Machine-learning estimates, not calculations

compound; theory; remark; result
I4/mmm TiH2(101) on P63/mmc Zr3Al3C5(0001); surrogate r2SCAN+rVV10; -; interface separation energy 1.9 J m⁻²
wurtzite CuI(10-10) on a wurtzite-stannite Cu2ZnSiS4(010) substrate; surrogate r2SCAN+rVV10; -; interface separation energy 0.2 J m⁻²
trigonal Ge2As2Te5(0001) on a tetragonal AgYTe2(101) substrate; surrogate r2SCAN+rVV10; -; interface separation energy 0.3 J m⁻²
La(001)/SiO2(001) (α-cristobalite structure) interface; surrogate r2SCAN+rVV10; this method failed a lab check: a work of adhesion's change between two substrates; work of interfacial separation per unit area 2.9 J m⁻²